Predictions of a model fitted to DFT for real and hypothetical materials:

ML-r2SCAN+rVV10 run on β-gallia-structured Ga2O3 (010)–Rh (111) interface (remark: this method failed a lab check) finished: effective work of adhesion min(W_sep, 2γ_metal) = 2.18 J/m2
ML-r2SCAN+rVV10 run on H10O16Se12Tm2 (P-1) finished: electron DOS mass m_de = 3.5 m0